Surrogate-model predictions

## 4H-SiC, Nb interstitial, q = -1
estimated r2SCAN results
hopping barrier for long-range diffusion: 2.44 eV